Values estimated by a neural network for possibly hypothetical materials

ML-DFT (r2SCAN) run on MnPdCl6 (space group R-3) finished: magnetic energy difference ΔE = E_other − E_FM (lowest-energy other order) = -5 meV per magnetic atom